Machine-learning estimates, not calculations

* Fm-3m PmPo(100) on P63/mmc La(0001): ML-estimated r2SCAN+rVV10 work of separation 1.53 J/m²
* I-42d CuGaSe2(110) on F-43m LuNiSb(110): ML-estimated r2SCAN+rVV10 work of separation 1.42 J/m²
* Cmcm ScSi(001) on top of Pnma Ca$_{2}$GeO$_{4}$(010): ML-estimated r2SCAN+rVV10 (remark: this method failed a lab check: work of separation) work of separation 1.44 J/m²
* Cmcm VB(111) on top of Pm$\bar{3}$m ScAl$_{3}$(110): ML-estimated r2SCAN+rVV10 work of separation 3.07 J/m²